Ba12In2Cu2Te4Pd5 in Cm was studied in ML-r2SCAN, where its intrinsic resistivity at 300 K equals 128 uOhm cm.
the iron oxide Fe15O in Pm-3m was studied in ML-PBEsol, where its intrinsic resistivity at 300 K equals 21.6 uOhm cm.
Within ML-r2SCAN, SrPtSn intermetallic in P63/mmc is found to have an intrinsic resistivity at 300 K of 26.9 uOhm cm.
Hf2Cu3Si in P63/mmc was studied in ML-r2SCAN, where its intrinsic resistivity at 300 K equals 43.8 uOhm cm.
the titanium hafnium nitride Ti8Hf3N4 in Cmmm was studied in ML-r2SCAN, where its intrinsic resistivity at 300 K equals 39.9 uOhm cm.
Within ML-r2SCAN, U2Co2Al intermetallic in Immm is found to have an intrinsic resistivity at 300 K of 88 uOhm cm.
TaCr3 intermetallic in P4/mmm was studied in ML-r2SCAN, where its intrinsic resistivity at 300 K equals 9.3 uOhm cm.
the lanthanum titanium iron nitride La6Ti2Fe3N in P-3m1 was studied in ML-r2SCAN, where its intrinsic resistivity at 300 K equals 155 uOhm cm.
Within ML-r2SCAN, Sc2Ga20Ni3Pt3 intermetallic in C2/m is found to have an intrinsic resistivity at 300 K of 33.7 uOhm cm.
Within ML-PBEsol, Ca12P6N in R-3 is found to have an intrinsic resistivity at 300 K of 80 uOhm cm.
Within ML-r2SCAN, TiNbAlB3 in P3m1 is found to have an intrinsic resistivity at 300 K of 15.9 uOhm cm.
Within ML-r2SCAN, La4IrPd intermetallic in P21/m is found to have an intrinsic resistivity at 300 K of 153 uOhm cm.
Within ML-PBEsol+SOC, the lithium hafnium nitride LiHf3N4 in Pm-3m is found to have an intrinsic resistivity at 300 K of 14.8 uOhm cm.
Hf2Ge3 in Pmmn was studied in ML-r2SCAN, where its intrinsic resistivity at 300 K equals 28.3 uOhm cm.
Within ML-r2SCAN, Sr3YInIr8 intermetallic in P3 is found to have an intrinsic resistivity at 300 K of 108 uOhm cm.
Within ML-r2SCAN, Ca7Ga3Ni6Bi3 intermetallic in P21/m is found to have an intrinsic resistivity at 300 K of 70 uOhm cm.
Tm2Pd2Si in P42/mnm was studied in ML-r2SCAN, where its intrinsic resistivity at 300 K equals 45.4 uOhm cm.
the copper gold tantalum selenide CuAuTa2Se5 in C2/m was studied in ML-PBEsol, where its intrinsic resistivity at 300 K equals 123 uOhm cm.
U4RuAl12 intermetallic in Im-3m was studied in ML-PBEsol, where its intrinsic resistivity at 300 K equals 69 uOhm cm.
Within ML-r2SCAN, the gadolinium aluminum silicide Gd2Al3Si2 in C2/m is found to have an intrinsic resistivity at 300 K of 22.2 uOhm cm.
the yttrium titanium nitride Y5Ti3N8 in Cmm2 was studied in ML-r2SCAN, where its intrinsic resistivity at 300 K equals 45.4 uOhm cm.
Within ML-r2SCAN, Y2CrGa6Rh intermetallic in I4 is found to have an intrinsic resistivity at 300 K of 55 uOhm cm.
RuZn2 intermetallic in I41/amd was studied in ML-r2SCAN, where its intrinsic resistivity at 300 K equals 31.3 uOhm cm.
Na5Zn2Bi3Ir5 intermetallic in P2/c was studied in ML-r2SCAN, where its intrinsic resistivity at 300 K equals 63 uOhm cm.